Surrogate-model predictions:

Q: What does ML-r²SCAN with hybrid band edges give for the interface between HfTiO4 and InGaSb2 (remark: a learned potential made the glass; this method failed a lab check)?
A: The electron barrier is 1.9 eV.

Task: estimate the ML-HSE06+SOC result for In0.625Al0.375As/AlAs0.375Sb0.625 on InP(001) (remark: this method failed a lab check).
Answer: hole barrier from the first layer into the second -0.3 eV

Q: What does ML-r2SCAN give for U3PbRb4O12 (Im-3m)?
A: The shear modulus is 53 GPa.

Task: estimate the ML-r²SCAN+rVV10 with HSE06 band edges result for Br_Te in Cd4TeSe3 (P-43m) (at the defect's most favorable μ limit) (remark: further charges may be stable).
Answer: formation energy with Fermi level in mid gap -0.3 eV

Task: estimate the ML-r²SCAN+rVV10 result for fcc Cu(111) with a cubic Mo3Si(110) overlayer, lattice match 3 (remark: this method failed a lab check).
Answer: work of separation 3.9 J/m²

Task: estimate the ML-r2SCAN result for La2Al3VCo2O15 (P-3).
Answer: shear modulus 71 GPa

Q: What does ML-HSE06+SOC give for the In0.8125Al0.1875As0.5Sb0.5–InxAl1−xAs (x = 0.25) heterointerface on GaSb(110) (remark: this method failed a lab check)?
A: The electron barrier from the first layer into the second is 0.1 eV.

Task: estimate the ML-r²SCAN+rVV10 result for Rh4FeAlF18 (P6_3mc).
Answer: bulk modulus 63 GPa

Task: estimate the ML-r²SCAN with HSE06 band edges result for Br_O in LaSbO4 (P2_1/c) (remark: further charges may be stable).
Answer: transition level above valence band (+1/0) 3.8 eV

Task: estimate the ML-r2SCAN result for Co4YCsGe2As2 (Cmc2_1).
Answer: estimated band gap 0.0 eV

Q: What does ML-r2SCAN give for Au4Al3 (I4/mmm)?
A: The bulk modulus is 130 GPa.

Q: What does ML-r2SCAN give for TiSc6HfN6 (P6_3/mmc)?
A: The formation energy is -1.8 eV/atom.

Task: estimate the ML-r²SCAN, from the Fermi surface result for Ru12Ga3Ti (Pm-3m).
Answer: mean plasma frequency 5.0 eV

Task: estimate the ML-r²SCAN+rVV10 result for melt-quenched amorphous Si0.69Ba0.2Ti0.11O1.8 (remark: a learned potential made the glass).
Answer: formation energy -3.1 eV/atom

Task: estimate the ML-r2SCAN result for SnTi2O5 (Pbca).
Answer: estimated band gap 1.6 eV

Task: estimate the ML-r²SCAN and r²SCAN+rVV10 result for Ba3GeO (Pnma).
Answer: static dielectric constant 34